According to ML-r2SCAN+rVV10, ScNbS4 (P-3m1) has an ε″ (interband, 1.25 eV) of 9.
According to ML-r2SCAN, Hf₂CSe MAX phase has an ε″ (interband, 1.25 eV) of 27.
At the ML-r2SCAN level, Hf₄BiP₂ (Cmcm) shows an ε″ (interband, 1.25 eV) of 27.
According to ML-r2SCAN, Ca₂Pt₄AgTi₃ (P4̄m2) has an ε″ (interband, 1.25 eV) of 27.